These calculated values have been blurred a little, so none is exact

1. monoclinic ZrO2 [P21/c], C_O-Ga_Zr complex: approximate HSE06 (remark: the host may rearrange around C_O(+4)) energy released by the reaction C_O(+4) + Ga_Zr(-1) → C_O–Ga_Zr(+3) 3.17 eV
2. wurtzite GaN [P63mc], complex of Al substituting for Ga and a Zn_Ga substitution: approximate HSE06 binding energy of the complex formed via Al_Ga(0) + Zn_Ga(-1) → Al_Ga–Zn_Ga(-1) -0.15 eV